Estimates from a network trained on simulations for materials that may not exist (not simulated directly).

[ML-r2SCAN] Zn8Si3Ni6B (P-62m), (11-20)-oriented surface: E_surf = 1.43 J/m^2
[ML-r2SCAN] Ba4As3P2Se9S6 (P21/c), (0 1 0)-oriented surface: E_surf = 0.29 J/m^2
[ML-r2SCAN+rVV10] AgAsNpCl6 (P-31c): valence-band hole effective mass = 4.5 mₑ
[ML-r2SCAN] Ho2RhGe6 (Cmce): formation energy from the elements = -0.63 eV atom⁻¹
[ML-r2SCAN with HSE06 band edges] Rh2Ge on top of Ge(111) (remark: this method failed a lab check): φ_Bn = 0.68 eV
[ML-HSE06 + spin-orbit coupling] In0.0625Ga0.9375As0.625P0.375/GaAs on InP(001) (remark: this method failed a lab check): VBO (In0.0625Ga0.9375As0.625P0.375 relative to GaAs) = -0.08 eV
[ML-r2SCAN] Ca2ScAlO5 (Pnma), (1 0 1)-oriented surface, from the bulk band edges: IP = 4.89 eV
[ML-r2SCAN] LiAlB14 (Imma), temperature: 300: isotopically pure average lattice thermal conductivity at room temperature (r2SCAN, BTE) = 9.2 W m-1 K-1
[ML-r2SCAN] amorphous Sn83Al17 oxide (remark: a learned potential made the glass): low-frequency dielectric constant = 13.9
[ML-r2SCAN+rVV10] monolayer α-In2Se3 (octahedral In down) on Re(10-10): unrelaxed work of separation W_sep = 4.57 J/m^2
[ML-r2SCAN+rVV10] Mg6IrSb2 (P-62m), (21-30)-oriented surface: E_surf = 0.81 J/m^2
[ML-r2SCAN] Sc2SrGe2 (P4/mbm), (110) surface: E_surf = 1.04 J/m^2
[ML-r2SCAN] La3PtN (Pnma): G-modulus = 25.1 GPa
[ML-r2SCAN+rVV10] F-43m ZnS(110) on I41/amd BaCu2O2(001) (remark: this method failed a lab check): work per unit area to separate the interface into two free surfaces = 0.81 J/m^2
[ML-r2SCAN] Ba5Sr2Ti2In6O20 (P-1), (01-1) surface, from the bulk band edges: IP = 5.04 eV
[ML-r2SCAN] Ni3Pt/Al2O3 interface (remark: a learned potential made the glass): unrelaxed work of separation = 1.54 J/m^2